Machine-learning estimates, not calculations

AlN, interstitial Ru in the +3 charge state, wurtzite by ML-estimated r2SCAN → rate-limiting migration barrier 2.45 eV
silicon, substitutional Ta on the Si sublattice diffusing with a Si vacancy carrying total charge 0 by ML-predicted HSE06 → migration barrier 2.11 eV
Cu2O (space group Pn-3m), Cr_i in charge state +2, cuprite by estimated HSE06 → kinetic barrier to long-range diffusion 0.66 eV
4H-SiC, interstitial Ca atoms with charge +2 by surrogate HSE06 → migration barrier 2.46 eV
BAs (space group F-43m), Ta_int with charge +4, zinc-blende by surrogate r2SCAN → hopping barrier for long-range diffusion 2.49 eV
Ge (space group Fd-3m), migration of interstitial magnesium, diamond-cubic, charge 0 by ML-estimated r2SCAN → energy barrier for diffusion (excluding formation) 1.14 eV
InP (indium phosphide), vanadium diffusing interstitially, 5+ charge state by ML-predicted r2SCAN → migration barrier 2.26 eV
zinc-blende ZnTe, Ga in interstitial configuration carrying total charge +1 by estimated HSE06 → diffusion barrier 0.93 eV
YOF (space group R-3m), Br_int in the -1 charge state, rhombohedral by ML-predicted r2SCAN → migration barrier 1.26 eV
In2O3 (space group Ia-3), Pt atom at an interstitial site in the +4 charge state, bixbyite by estimated r2SCAN → migration barrier 1.85 eV
BeO (space group P63mc), interstitial Au diffusion, wurtzite, charge +1 by estimated r2SCAN → migration barrier 0.72 eV
zinc-blende ZnSe, Y on the Zn site paired with a Zn vacancy with charge -1 by ML-predicted r2SCAN → rate-limiting migration barrier 1.62 eV
GeO2 (space group P3121), C migration by the vacancy mechanism, α-quartz, on O's site, paired with a vacancy of O, charge -2 by estimated r2SCAN → activation energy for migration 3.42 eV
orthorhombic NiSi, Mo on Si moving with a neighbouring V_Si by ML-predicted r2SCAN → activation energy for migration 1.78 eV
GaN, B interstitial, q = -1, wurtzite by ML-estimated r2SCAN → migration barrier 1.82 eV
rutile SnO2, interstitial Hf atom with charge +2 by estimated r2SCAN → long-range migration barrier 1.78 eV
ZrO2, Fe(i) with charge +3, tetragonal by ML-estimated r2SCAN → migration enthalpy 2.22 eV
TaC (space group Fm-3m), Se_Ta–V_Ta pair, rock-salt by ML-predicted r2SCAN → migration barrier 5.16 eV
WS2 (space group P63/mmc), interstitial Li diffusion, bulk 2H, charge +1 by ML-HSE06 → rate-limiting migration barrier 0.53 eV
HfO2 (space group Pca21), B(Hf) diffusing via V(Hf) [-5], polar orthorhombic by estimated r2SCAN → migration energy 2 eV
MgO (space group Fm-3m), Fe on interstitial sites, q = +3, rock-salt by estimated r2SCAN → rate-limiting migration barrier 0.77 eV
diamond, Sc_C bound to a nearest-neighbour C vacancy in the -1 charge state by ML-HSE06 → diffusion barrier 8.09 eV